Surrogate-model predictions

polar orthorhombic HfO2, complex of yttrium in place of one hafnium atom and an extra, interstitial manganese atom
functional: ML-estimated HSE06
remark: shallow levels aren't counted
-1/-2 thermodynamic level (from VBM): 4.73 eV

diamond cubic silicon (#227), pair made of a nitrogen interstitial defect and a vanadium interstitial defect
functional: ML-predicted HSE06 hybrid DFT
pairing energy (E_F at the CBM, energy cost of separating the pair): 2.13 eV

corundum (Al2O3), Ga_Al-S_O pair
functional: surrogate HSE06
binding energy (positive if they attract) (between neutral defects): 0.31 eV

4H-SiC (P63mc), Mg on Si's site next to interstitial F
functional: surrogate HSE06
remark: shallow levels aren't counted
transition level above valence band (+1/0): 0.52 eV